Crystal; Symmetry; Case; Theory; Remark; Ec − ε(+/0) [eV]
Hf3N4; Pnma; interstitial H; ML-HSE06 hybrid DFT; further charges may be stable; 0.00
MgCd7Te8; F-43m; In on Cd's site; ML-r2SCAN+rVV10 with HSE06 band edges; further charges may be stable; 0.00
M-type holmium tantalate; -; N substitutional on O; ML-r2SCAN with HSE06 band edges; "further charges may be stable; 4f levels left out"; 3.95
barium copper sulfur fluoride; P4/nmm; Cr substitutional on Cu; ML-HSE06 hybrid DFT; further charges may be stable; 1.68
ZrTi4Sn3O16; Pc; Ti on Sn's site; ML-HSE06 hybrid DFT; further charges may be stable; 3.47
Ca2Ge; Pnma; Pb on Ge's site; ML-HSE06 hybrid DFT; further charges may be stable; 0.66
Mg4Te3S; Pmn21; F on S's site; ML-HSE06 hybrid DFT; further charges may be stable; 1.10
aluminum titanate; Cmcm; Cl substitutional on O; ML-r2SCAN with HSE06 band edges; further charges may be stable; 0.95
Bi2Mg4O9; P-3c1; interstitial H; ML-DD-RSH-CAM; further charges may be stable; 0.43
BaMg2Sb2; P-3m1; Co substitutional on Ba; ML-HSE06 hybrid DFT; further charges may be stable; 1.45
MgCdSi2P4; I-4; Co substitutional on Mg; ML-r2SCAN with HSE06 band edges; further charges may be stable; 1.94
neodymium indate perovskite; -; O interstitial; ML-r2SCAN with HSE06 band edges; "further charges may be stable; 4f levels left out"; 3.52
HgBe2Se3; Fdd2; Hg antisite on the Se site; ML-HSE06 hybrid DFT; further charges may be stable; 0.87
scandium nitride; Fm-3m; La substitutional on N; ML-HSE06 hybrid DFT; further charges may be stable; 0.27
strontium thiogallate; Cccm; S interstitial; ML-DD-RSH-CAM; further charges may be stable; 3.35
AlIn7P8; Pc; interstitial P; ML-r2SCAN with HSE06 band edges; further charges may be stable; 0.93
copper tungsten sulfide; I-42m; Fe substitutional on Cu; ML-HSE06 hybrid DFT; further charges may be stable; 1.72
alpha-magnesium sesquicarbide; -; B substitutional on C; ML-HSE06 hybrid DFT; further charges may be stable; 2.35
LaMg3Bi3; R-3; Al substitutional on Mg; ML-r2SCAN+rVV10 with HSE06 band edges; further charges may be stable; 0.06
Sc3InS6; R3; F substitutional on S; ML-HSE06 hybrid DFT; further charges may be stable; 0.00
lithium aluminum disulfide; P-4m2; Al interstitial; ML-r2SCAN with HSE06 band edges; further charges may be stable; 0.65
AgGa2AsSe2; I-4m2; Fe substitutional on Ga; ML-r2SCAN+rVV10 with HSE06 band edges; further charges may be stable; 1.08
copper tantalum selenide; P-43m; Se monovacancy; ML-DD-RSH-CAM; further charges may be stable; 1.76
CsErCdTe3; Cmcm; Hf substitutional on Er; ML-r2SCAN+rVV10 with HSE06 band edges; "further charges may be stable; 4f levels left out"; 0.82
Mg2Mn3O8; R-3m; Br on O's site; ML-HSE06 hybrid DFT; further charges may be stable; 0.84
Sc2InN3; C2/m; N antisite on the In site; ML-HSE06 hybrid DFT; further charges may be stable; 1.37
boron nitride; P6_3mc; interstitial Li atom; ML-r2SCAN with HSE06 band edges; further charges may be stable; 0.30
YScAg2S4; P4; Y interstitial; ML-r2SCAN with HSE06 band edges; further charges may be stable; 0.12
InRhF6; R-3; F monovacancy; ML-r2SCAN with HSE06 band edges; further charges may be stable; 2.36
BaGeTeO6; P-6c2; F substitutional on O; ML-HSE06 hybrid DFT; further charges may be stable; 1.24
MgSe; P63mc; V on Mg's site; ML-r2SCAN+rVV10 with HSE06 band edges; further charges may be stable; 1.87
Ge2ON2; Cmc21; Sb on Ge's site; ML-r2SCAN with HSE06 band edges; further charges may be stable; 1.16